Calculated results with some random noise added

| Formula | Space group | Case | Theory | Remark | Result |
|---|---|---|---|---|---|
| monoclinic HfO2 | P21/c | Mg on Hf's site next to Sc on Hf's site | approximate HSE06 | - | energy released by the reaction Mg_Hf(0) + Sc_Hf(-1) → Mg_Hf–Sc_Hf(-1) 0.46 eV |
| diamond-cubic Ge | Fd-3m | complex of an aluminum atom occupying a germanium site and a Sn_Ge substitution | approximate HSE06 | - | binding energy associated with Al_Ge(-1) + Sn_Ge(0) → Al_Ge–Sn_Ge(-1) -0.08 eV |
| Si | - | Cu(i)^+1, diamond-cubic | approximate r2SCAN | - | energy barrier for diffusion (excluding formation) (in all three dimensions) 0.11 eV |
| InP | F-43m | Si_In–V_In pair [-2], zinc-blende | approximate r2SCAN | - | migration barrier (in all three dimensions) 3.57 eV |
| wurtzite ZnO | P63mc | Sn on the Zn site beside Si at a Zn site | approximate HSE06 | Si_Zn–Sn_Zn(+4) may not be converged | binding energy (positive if they attract) (Si_Zn(+2) + Sn_Zn(+2) → Si_Zn–Sn_Zn(+4)) -1.32 eV |
| hafnon, HfSiO4 | - | Al on Si's site next to N on O's site | approximate HSE06 | the host may rearrange around Al_Si–N_O(+2) | binding energy (positive if they attract) (Al_Si(0) + N_O(+2) → Al_Si–N_O(+2)) 3.61 eV |
| bixbyite Y2O3 | - | Ge substituting for Y in the first coordination shell of the F_O substitutional defect | approximate HSE06 | some electrons of F_O–Ge_Y(-4) may be the host's own; the host may rearrange around F_O–Ge_Y(-4) | position of the -2/-4 level above the VBM 6.04 eV |
| tungstenite (WS2) | P63/mmc | nearest-neighbour configuration of Re on the W sublattice and the V_W defect | approximate HSE06 | the donor level of Re_W is probably too deep | fixed-charge binding energy (q = -1) 1.41 eV |
| Al2O3 | - | mobile interstitial Pd in the +2 charge state, corundum, unpaired electrons: 2 | approximate r2SCAN | If the spin changes on the way, to 0 unpaired electrons, the barrier in r2SCAN could be as low as 2.42 eV; If the spin changes on the way, to 0 unpaired electrons, the barrier in HSE06 could be as low as 2.41 eV | hopping barrier for long-range diffusion (in all three dimensions) 3.11 eV |
| 4H-SiC | - | Cl at a C site next to P replacing a Si atom | approximate HSE06 | - | association energy for Cl_C(-1) + P_Si(+1) + e⁻ → Cl_C–P_Si(-1) 1.12 eV |
| C | Fd-3m | S on C's site next to a vacancy of C | approximate HSE06 | - | transition level above valence band (0/-1) 3.58 eV |
| cubic BAs | F-43m | complex of C at an As site and a V_B vacancy | approximate HSE06 | - | binding energy of the 0 complex 0.94 eV |
| m-ZrO2 | - | 1NN complex of a single H interstitial with substitutional Sc on the Zr site | approximate HSE06 | - | charge-conserving binding energy for Sc_Zr(-1) + H_i(+1) → Sc_Zr–H_i(0) 0.3 eV |
| GeO2 | P3121 | Hf migration by the interstitial mechanism, α-quartz, charge +2 | approximate HSE06 | The program warned of excitonic_instability at the lowest form or on the highest hop, so an electronic state may not be the lowest; At the highest saddle the closed shell isn't the lowest electronic state | energy barrier for diffusion (excluding formation) (along [0 0 1]) 2.89 eV |
| alpha-quartz SiO2 | P3221 | Hf on Si's site next to Zr on Si's site | approximate HSE06 | - | binding energy (positive if they attract) (Hf_Si(0) + Zr_Si(0) → Hf_Si–Zr_Si(0)) -0.28 eV |
| rock-salt MgO | - | -2 state of Be on the Mg site paired with a Mg vacancy | approximate r2SCAN | - | migration barrier (in all three dimensions) 2.23 eV |
| beta-Si3N4 | P63/m | P_Si-H_i complex | approximate HSE06 | - | pair binding energy (P_Si(-1) + H_i(-1) → P_Si–H_i(-2)) 0.54 eV |
| HfZrO4 | Pc | 1NN complex of substitutional Ta on the Hf site with Sc occupying one Hf site, an ordered alloy | approximate HSE06 | some electrons of Sc_Hf–Ta_Hf(-5) may be the host's own; some electrons of Ta_Hf(-4) may be the host's own | binding energy (positive if they attract) (Sc_Hf(-1) + Ta_Hf(-4) → Sc_Hf–Ta_Hf(-5)) -0.27 eV |
| wurtzite GaN | - | Li atom occupying a Ga site beside an As atom occupying a N site | approximate HSE06 | As_N–Li_Ga can rearrange into a lower defect | -1/-2 thermodynamic level (from VBM) 1.99 eV |
| ZnS | F-43m | interstitially diffusing Mn in charge state +2, zinc-blende, unpaired electrons: 5 | approximate r2SCAN | - | long-range migration barrier (in all three dimensions) 0.89 eV |
| bixbyite In2O3 | Ia-3 | F_O-H_i complex | approximate HSE06 | - | pair binding energy (F_O(+1) + H_i(+1) → F_O–H_i(+2)) -0.32 eV |
| InGaZnO4 | P2/m | Zn on Ga's site, an ordered alloy | approximate HSE06 | - | transition level for 0/-1 relative to the VBM 0.51 eV |
| bulk 2H-MoS2 | - | substitutional Cl on the S sublattice next to a Mo vacancy | approximate HSE06 | - | reaction energy gain for Cl_S(+1) + v_Mo(-1) → Cl_S–v_Mo(0) 1.38 eV |
| cubic Sc2O3 | Ia-3 | single Zr atom replacing Sc as a nearest neighbour of the N-on-O substitution | approximate HSE06 | - | binding energy (positive if they attract) (Fermi level at the conduction band's bottom) 0.38 eV |
| litharge-type SnO | - | In in place of one Sn atom paired with a K_Sn substitution | approximate HSE06 | - | thermodynamic charge transition level (0/-2) from the valence band 0.06 eV |
| NiSi2 | Fm-3m | vacancy-assisted P on Si sites (with V_Si), fluorite-type | approximate r2SCAN | - | diffusion barrier (in all three dimensions) 0.91 eV |
| 2H-WSe2 | - | Cl replacing a Se atom paired with Re in place of one W atom | approximate HSE06 | the donor level of Re_W is probably too deep | binding energy of the 0 complex 0.99 eV |
| BN | F-43m | B vacancy paired with the N vacancy | approximate HSE06 | v_N can rearrange into a lower defect | binding energy (positive if they attract) (v_B(-1) + v_N(+1) → v_B–v_N(0)) 2.61 eV |
| zinc-blende AlAs | - | H_i-H_i pair | approximate HSE06 | at or just beyond a band edge in HSE06 | transition level above valence band (0/-2) 1.91 eV |
| Ga2O3 | C2/m | interstitial Zr atoms, q = +4, β-phase | approximate r2SCAN | In r2SCAN a form with the displaced host atom further from the guest, or the host further rearranged, lies up to 0.2 eV below the lowest compact form | migration barrier (along [0 1 0]) 1.95 eV |